Calculated results with some random noise added

According to approximate r2SCAN, Au(i)^+1 in ZnS in F-43m (zinc-blende) has a migration barrier (in all three dimensions) of 1.12 eV.

At the approximate r2SCAN level, S(i) in charge state -2 in ZnTe (zinc-blende) shows a migration barrier (in all three dimensions) of 0.44 eV.

At the approximate HSE06 level, Mg on the Hf sublattice immediately neighbouring the Zr_Hf substitutional defect in m-HfO2 shows a complex binding energy, Mg_Hf(0) + Zr_Hf(0) → Mg_Hf–Zr_Hf(0) of 0.2 eV.

At the approximate HSE06 level, Ta on Mo's site next to a vacancy of Mo in bulk 2H-MoS2 shows a -1/-2 transition level relative to the CBM (downward) of 0.49 eV.